Surrogate-model predictions

When the complex formed by a Sb atom occupying a Si lattice site and the Cu interstitial in low quartz (silicon(IV) oxide) is calculated with ML-predicted HSE06, the Eb (Sb_Si^• + Cu_i^• → (Sb_Si–Cu_i)^••, energy released on pairing) is -1.04 eV.
When the complex formed by an As atom occupying an Al lattice site and a Ta atom occupying an Al lattice site in theta-aluminum(III) oxide is calculated with estimated HSE06, the Eb (neutral pair from neutral constituents, energy released on pairing) is 0.9 eV.